# Estimates from a network trained on simulations for real and hypothetical materials (not calculations)

Formula  Symmetry  System  Method  Remark  Result
interface between ZrAl<sub>3</sub> and a-HfO<sub>2</sub>  -  -  ML-r2SCAN  a learned potential made the glass  ideal work of separation with unrelaxed surfaces 2.0 J/m2
amorphous La<sub>0.77</sub>Hf<sub>0.23</sub>O<sub>1.615</sub>  -  -  ML-r2SCAN+rVV10  a learned potential made the glass  per-atom formation energy -3.7 eV per atom
CaBa<sub>2</sub>Te<sub>3</sub>  P-3m1  point defect Al<sub>Ca</sub>  ML-r2SCAN+rVV10 with HSE06 band edges  further charges may be stable  (0/+1) donor level above the valence band 1.5 eV
Ga<sub>6</sub>Sr<sub>2</sub>BaO<sub>12</sub>  Immm  (211) surface, from the bulk band edges  ML-r2SCAN  -  IP 6.6 eV
SnMg<sub>4</sub>PoS<sub>5</sub>  I-42d  temperature: 300  ML-r2SCAN  -  κ<sub>L</sub> (avg., isotopically pure, 300 K, r2SCAN-BTE) 4 W/(m·K)
Co<sub>2</sub>LaCaGe<sub>4</sub>  R3m  (11-23) surface  ML-r2SCAN  -  S adsorption energy (r2SCAN) -2.1 eV
InMo2O7F  P2/c  (001) surface  ML-r2SCAN  -  IP 8.6 eV
MgPbF<sub>4</sub>  Cmc2<sub>1</sub>  (010) surface  ML-r2SCAN  -  surface energy 0.5 J/m2
TaSr<sub>2</sub>N<sub>3</sub>  C2/m  point defect Ta<sub>i</sub>  ML-DD-RSH-CAM  further charges may be stable  (0/+1) donor level above the valence band 2.1 eV
Cu<sub>3</sub>In<sub>2</sub>Hf<sub>4</sub>Si<sub>2</sub>  Cmcm  -  ML-r2SCAN  -  bare plasma frequency ω<sub>pl</sub> 2.7 eV
arsenic in gold at 600 K  -  -  ML-r2SCAN  -  segregation free energy at grain boundaries (ΔF<sub>seg</sub>) -0.4 eV
Li<sub>2</sub>KRbO<sub>2</sub>  P4/nmm  -  ML-r2SCAN+rVV10  -  predicted VBM–CBM gap 3.1 eV
Ag<sub>2</sub>CaP<sub>4</sub>O<sub>12</sub>  P4/nbm  (110) surface  ML-PBEsol  -  surface energy 0.6 J/m2
Bi<sub>4</sub>PbSb<sub>4</sub>Se  I4  -  ML-HSE06  -  predicted VBM–CBM gap 0.0 eV
VS<sub>2</sub>–BiOI monolayer interface  -  -  ML-r2SCAN+rVV10  -  work of separation without relaxation 0.3 J/m2
Rb2LiAl9Au6  Cmmm  -  ML-r2SCAN  -  room-temperature resistivity 21 uOhm cm
amorphous La<sub>33</sub>Si<sub>31</sub>Te<sub>36</sub>  -  -  ML-r2SCAN+rVV10  a learned potential made the glass  per-atom formation energy -0.9 eV per atom
TiCoBiSrO<sub>6</sub>  P4mm  -  ML-r2SCAN  -  heat of formation -2.3 eV per atom
In<sub>3</sub>Sc<sub>4</sub>  R-3  -  ML-r2SCAN  -  predicted VBM–CBM gap 0.0 eV
ScAs(100) (Fm-3m)/AlInP<sub>2</sub>(001) (P-4m2) [zincblende (100)]  -  -  ML-r2SCAN+rVV10 with HSE06 band edges  this method failed a lab check  n-type barrier height 1.6 eV
Hg<sub>0.375</sub>Zn<sub>0.5</sub>Cd<sub>0.125</sub>Te/Cd<sub>0.875</sub>Mg<sub>0.125</sub>Se<sub>0.1875</sub>Te<sub>0.8125</sub> interface, coherently strained to (001)-oriented InSb  -  -  ML-HSE06 + SOC  this method failed a lab check  conduction band step from Hg<sub>0.375</sub>Zn<sub>0.5</sub>Cd<sub>0.125</sub>Te to Cd<sub>0.875</sub>Mg<sub>0.125</sub>Se<sub>0.1875</sub>Te<sub>0.8125</sub> 0.3 eV
ZnMg<sub>2</sub>SeTe<sub>2</sub>  Cmc2<sub>1</sub>  -  ML-DD-RSH-CAM with spin-orbit coupling  -  predicted VBM–CBM gap 3.3 eV
MgAg2Be5  Immm  -  ML-r2SCAN  -  bare plasma frequency ω<sub>pl</sub> 6.3 eV
SnBaBr<sub>4</sub>  P4/nmm  (001) surface  ML-r2SCAN+rVV10  -  IP 6.4 eV
BiSnNbO6  P1  -  ML-r2SCAN  -  bulk modulus K 116 GPa
LaCa<sub>4</sub>Se<sub>5</sub>  I4/mmm  -  ML-r2SCAN+rVV10  -  bare plasma frequency ω<sub>pl</sub> 2.4 eV
NiP<sub>2</sub>O<sub>7</sub>  R-3  -  ML-r2SCAN+U  -  shear elastic modulus 60 GPa
SmIr2Ge2  P4/nmm  -  ML-r2SCAN  -  room-temperature resistivity 51 uOhm cm
Sn<sub>2</sub>RhMg<sub>4</sub>  Cmmm  -  ML-r2SCAN  -  bare plasma frequency ω<sub>pl</sub> 4.6 eV
GdPtSbO6  P312  O migration by the vacancy mechanism, charge: -2, path: the easiest  ML-r2SCAN+rVV10 on a learned potential's paths  -  diffusion barrier 1.2 eV
K<sub>2</sub>UO<sub>4</sub> (potassium uranate)  I4/mmm  point defect F<sub>O</sub>  ML-HSE06  further charges may be stable  (0/+1) donor level above the valence band 2.3 eV
MgSe0.75Te0.25/In0.5Ga0.5P on ZnTe(001)  -  -  ML-HSE06 + SOC  this method failed a lab check  valence band step from In<sub>0.5</sub>Ga<sub>0.5</sub>P to MgSe<sub>0.75</sub>Te<sub>0.25</sub> -1.0 eV